Neural-network predictions for materials that may not exist:

Task: estimate the ML-r2SCAN result for amorphous 68.4SiO2–19.1La2O3–12.5Ga2O3 (mol%) (remark: a learned potential made the glass).
Answer: estimated bandgap with tail states 4.39 eV

Q: What does ML-r2SCAN give for Ti2RePd2 in P4/mbm?
A: The bulk modulus B is 201 GPa.